These calculated values have been blurred a little, so none is exact

Ba on Hf's site next to interstitial Cu in monoclinic HfO2 (P21/c) was studied in approximate HSE06, where its E(-/0) - E_VBM equals 2.93 eV.

A Li–Zn defect pair (Li_Ga–Zn_Ga) in beta-gallia was studied in approximate HSE06 (remark: the host may rearrange around Li_Ga–Zn_Ga(+1)), where its E(0/+) - E_VBM equals 1.62 eV.

A C–vacancy defect pair (C_Si–V_N) in beta-trisilicon tetranitride was studied in approximate HSE06 (remark: C_Si–v_N(-3) can rearrange into a lower defect; C_Si–v_N can rearrange into a lower defect), where its E(3-/2-) - E_VBM equals 4.79 eV.

Within approximate HSE06, a Ge–Sc defect pair (Ge_Zr–Sc_Zr) in monoclinic zirconium oxide is found to have an E(3-/-) - E_VBM of 4.15 eV.